Estimated by a model fitted to DFT

Q: What does ML-predicted r2SCAN+rVV10 give for body-centered cubic Li(100)/monoclinic YTaO₄(11-1) (remark: this method failed a lab check: work of separation)?
A: The work of separation is 1.05 J/m².

Q: What does ML-predicted r2SCAN+rVV10 give for hexagonal SrPd₅(10-10)/rhombohedral Tl₂O(0001) (remark: this method failed a lab check: work of separation)?
A: The work of separation is 1.63 J/m².

Q: What does ML-predicted r2SCAN+rVV10 give for hexagonal CuAlO₂(10-10)/cubic Si(100)?
A: The work of separation is 0.95 J/m².

Task: estimate the ML-predicted r2SCAN+rVV10 result for tetragonal CuAl₂(110)/tetragonal MoO₂(101).
Answer: work of separation 2.6 J/m²